formula  space group  system  method  remark  ionization potential (IP) [eV]
ThSnO3  P21/m  (011) surface, from the bulk band edges  ML-HSE06  -  5.40
KSb3O4Cl2  Amm2  (100) surface, from the bulk band edges  ML-HSE06  -  6.19
monoclinic FeS (111) surface  C2/c, monoclinic  from the bulk band edges  ML-r2SCAN+U  -  5.28
orthorhombic LaYSb2Se6 (010) surface  Pmn21, orthorhombic  from the bulk band edges  ML-r2SCAN  -  5.45
cuspidine-type Nd4Al2O9 (011) surface  -  from the bulk band edges  ML-HSE06  4f levels left out  6.58
CdGeAsP  I212121  (001) surface, from the bulk band edges  ML-r2SCAN+rVV10  -  5.25
orthorhombic Na2SO4 (111) surface  Fddd, orthorhombic  from the bulk band edges  ML-HSE06  -  6.43
monoclinic CoIn2Te4 (021) surface  Cm, monoclinic  from the bulk band edges  ML-r2SCAN+rVV10  -  5.15
monoclinic Cr(GeF4)2 (110) surface  C2/c, monoclinic  from the bulk band edges  ML-HSE06  -  6.94
trigonal RuMoSe4 (0001) surface  P-3m1, trigonal  from the bulk band edges  ML-HSE06  -  5.39
monoclinic Ca2Ta6O15(TeO3)2 (001) surface  P21/m, monoclinic  from the bulk band edges  ML-HSE06  -  7.50
orthorhombic ordered K0.5Na0.5SmZnTe3 (101) surface  P212121, orthorhombic  from the bulk band edges  ML-HSE06  4f levels left out  5.11
monoclinic BaSi(PO4)2 (20-1) surface  C2/m, monoclinic  from the bulk band edges  ML-r2SCAN  -  8.38
trigonal Ag3Br2Cl (10-10) surface  P3m1, trigonal  from the bulk band edges  ML-r2SCAN+rVV10  -  6.32
monoclinic ZnAsP2O7 (010) surface  P21/c, monoclinic  from the bulk band edges  ML-r2SCAN+U  -  7.52
monoclinic K2ThCl6 (20-1) surface  C2/c, monoclinic  from the bulk band edges  ML-r2SCAN+rVV10  -  7.48